Rough figures, taken from calculations and perturbed at random.

Question: For a cubic SiGe(110)/orthorhombic Ca3VN3(001) stack, what is the valence band lineup (film measured from the substrate) in approximate r2SCAN+rVV10 with HSE06 band edges? Answer: about 0.8 eV.
For a system consisting of a cubic Si(111)/trigonal La2O3(0001) stack, the approximate r2SCAN+rVV10 with HSE06 band edges valence band lineup (film measured from the substrate) is about 3.62 eV.
The approximate r2SCAN+rVV10 with HSE06 band edges prediction for the valence band lineup (film measured from the substrate) of R-3 CaSnF6(11-20) on I41/amd YPO4(110) is -2.87 eV.
For the valence band lineup (film measured from the substrate) of a cubic AlSb(100)/tetragonal BaHCl(001) stack, approximate r2SCAN+rVV10 with HSE06 band edges yields 2.7 eV.
Entry for a cubic TiPtGe(110)/tetragonal SrO2(001) stack: approximate r2SCAN+rVV10 with HSE06 band edges valence band lineup (film measured from the substrate) = 2.38 eV.
[approximate r2SCAN+rVV10 with HSE06 band edges] The valence band lineup (film measured from the substrate) for a cubic PbS(100)/cubic AlAs(110) stack is -0.49 eV.
Applied to a rhombohedral Bi2Te2Se(0001)/trigonal La2O3(0001) stack, approximate r2SCAN+rVV10 with HSE06 band edges gives the valence band lineup (film measured from the substrate) as 0.47 eV.
Density functional theory with approximate r2SCAN+rVV10 with HSE06 band edges puts the valence band lineup (film measured from the substrate) for an orthorhombic YF3(010)/tetragonal MgF2(110) stack at -0.87 eV.
At the approximate r2SCAN+rVV10 with HSE06 band edges level, the valence band lineup (film measured from the substrate) for a cubic NbFeSb(110)/cubic BeS(110) stack is 1.7 eV.
The valence band lineup (film measured from the substrate) for an orthorhombic InBr(111)/orthorhombic Nd2S3(100) stack (remark: 4f levels left out), according to approximate r2SCAN+rVV10 with HSE06 band edges, is 0.94 eV.
